Estimated by a model fitted to DFT

bulk 2H-WS2, single Sn atom replacing W with the N-on-S substitution as its nearest neighbour
functional: ML-estimated HSE06
remark: shallow levels aren't counted
0/-1 thermodynamic level (from VBM): 0.19 eV

zinc-blende SiGe, Si monovacancy and one N atom in place of a host Si atom on neighbouring sites, an ordered alloy
functional: ML-predicted HSE06
energy released by the reaction N_Si(+1) + v_Si(0) → N_Si–v_Si(+1): 0.49 eV

zinc-blende ZnSe [F-43m], tin on the zinc site beside carbon substituting for selenium
functional: ML-HSE06
binding energy (positive if they attract) (between neutral defects): 3.9 eV

β-Ga2O3 [C2/m], extra C atom between lattice sites in the first coordination shell of substitutional Ca on the Ga site
functional: ML-HSE06
remark: shallow levels aren't counted
ε(0/-1) − E_V: 3.64 eV

rutile GeO2, Cd on Ge's site next to Si on O's site
functional: surrogate HSE06
stabilization energy of the pair in Cd_Ge(-2) + Si_O(+1) → Cd_Ge–Si_O(-1): 1.64 eV

2H-WSe2 [P63/mmc], Ag on the W site paired with Nb replacing a W atom
functional: surrogate HSE06
energy released by the reaction Ag_W(-2) + Nb_W(-1) → Ag_W–Nb_W(-3): -0.69 eV

HfZrO4 [Pc], nearest-neighbour pair of interstitial O and one Mg atom in place of a host Zr atom, an ordered alloy
functional: ML-predicted HSE06
remark: shallow levels aren't counted
charge transition level (+1/0) below the conduction band minimum: 4.72 eV

monoclinic hafnium oxide [P21/c], complex of an interstitial vanadium atom and tin incorporated on the hafnium sublattice
functional: estimated HSE06
remark: shallow levels aren't counted
transition level above valence band (+2/+1): 3.14 eV

alpha-GaN, C substituting for Ga next to a Co interstitial
functional: ML-HSE06
binding energy for E_F pinned at the valence band's top: 0.11 eV

periclase (MgO), Cd on Mg's site next to La on Mg's site
functional: ML-predicted HSE06
remark: shallow levels aren't counted
+2/+1 charge-state transition energy above the VBM: 0.57 eV

θ-Al2O3 [C2/m], 1NN complex of a single Mn atom replacing Al with one Ca atom in place of a host Al atom
functional: ML-HSE06
remark: shallow levels aren't counted
E(-1/-2) − E_VBM: 3.96 eV

SiC [P63mc], Ca migration by the vacancy mechanism, 4H, on Si's site, paired with a vacancy of Si, charge -2
functional: ML-estimated HSE06
migration enthalpy: 4.01 eV

β-Si3N4, 1NN complex of Zr occupying one Si site with one Hf atom in place of a host Si atom
functional: ML-estimated HSE06
pair binding energy for a Fermi level at mid-gap: 0.03 eV

alpha-quartz SiO2 [P3221], first-neighbour pair formed by the N-on-O substitution and one P atom in place of a host O atom
functional: ML-HSE06
neutral binding energy: 2.39 eV

wurtzite AlN, nearest-neighbor pair of Te on the N site and a Ge atom occupying an Al site
functional: ML-HSE06
remark: shallow levels aren't counted
transition level for +2/0 relative to the VBM: 3.77 eV

cubic CdTe, complex of a Cl_Te substitution and I substituting for Te
functional: ML-predicted HSE06
association energy for Cl_Te(+1) + I_Te(+1) → Cl_Te–I_Te(+2): -0.13 eV

Sc2O3 [Ia-3], Co migration by the interstitial mechanism, bixbyite, charge +1
functional: surrogate r2SCAN
migration barrier: 1.3 eV

monoclinic ZrO2, first-neighbour pair formed by Ti at a site normally held by Zr and Cd on the Zr sublattice
functional: ML-predicted HSE06
binding energy for all-neutral constituents: 0.35 eV

diamond cubic Si [Fd-3m], first-neighbour pair formed by Au at a site normally held by Si and an extra Cu atom between lattice sites
functional: ML-estimated HSE06
remark: shallow levels aren't counted
(0/-1) level measured from the valence band maximum: 0.74 eV

ZB InP, gallium on the indium site adjacent to a vanadium interstitial
functional: estimated DFT-HSE06
remark: shallow levels aren't counted
(+2/+1) defect level above the top of the valence band: 0.7 eV

rhombohedral LaAlO3, mobile interstitial Zr carrying total charge +2
functional: ML-HSE06
migration barrier: 2.19 eV

ZrSiO4 [I41/amd], first-neighbour pair formed by the V_O defect and C on the Si sublattice
functional: estimated HSE06
remark: shallow levels aren't counted
0/-2 thermodynamic level (from VBM): 5.52 eV

crystalline InGaZnO4, with Ga and Zn ordered in rows, As_Zn substitution paired with La substituting for Ga
functional: estimated HSE06
binding energy (positive if they attract) (As_Zn(+3) + La_Ga(0) → As_Zn–La_Ga(+3)): 0.25 eV

zinc-blende AlAs, Ge_Al-O_i complex
functional: ML-predicted HSE06
binding energy in the neutral charge state: 0.06 eV

α-CaF2, Al on Ca's site next to Mo on Ca's site
functional: ML-predicted HSE06
stabilization energy of the pair in Al_Ca(+1) + Mo_Ca(-1) → Al_Ca–Mo_Ca(0): 0.87 eV

ceria (CeO2), single Cl atom replacing O and Si occupying one Ce site side by side
functional: surrogate HSE06
remark: shallow levels aren't counted
+3/+1 level below the conduction band minimum: 2.79 eV

cubic GaSb, complex of substitutional tantalum on the gallium sublattice and a manganese interstitial
functional: ML-HSE06
remark: shallow levels aren't counted
transition level above valence band (+2/+1): 0.07 eV

wurtzite ZnO [P63mc], In on Zn's site next to interstitial Cr
functional: ML-estimated HSE06
binding energy associated with In_Zn(+1) + Cr_i(+3) → In_Zn–Cr_i(+4): -1.59 eV

hexagonal La2O3, N interstitial paired with a single Si atom replacing La at nearest-neighbour distance
functional: estimated HSE06
stabilization energy of the pair in Si_La(+1) + N_i(+5) → Si_La–N_i(+6): 1.09 eV

zinc-blende GaAs, As_Ga-Re_Ga pair
functional: ML-estimated HSE06
remark: shallow levels aren't counted
energy of the 0/-1 transition above the valence band top: 1.28 eV